Estimates for ideal, clean interfaces

[estimated r2SCAN+rVV10] P63/mmc Zr(0001)/P4mm BaTiO3(110) junction (remark: this method failed a lab check: work of separation): work of separation = 2.63 J m-2